Estimates for ideal, clean interfaces

Ti2InN(0001) (P63/mmc)/niobium ditelluride (10-1) (C2/m)
functional: ML-r2SCAN+rVV10
work of separation: 2.2 J/m²